# ML estimates for possibly hypothetical materials (not simulated directly)

| crystal | method | remark | Young modulus [GPa] |
|---|---|---|---|
| a-W-Ni-P (31 at.% Ni and 18 at.% P, balance W) | ML-r2SCAN meta-GGA | a learned potential made the glass; the modulus is about 15% above a fully relaxed glass's | 199 |
| amorphous Si64La20B16 oxynitride with 47% N | ML-r²SCAN+rVV10 | a learned potential made the glass | 108 |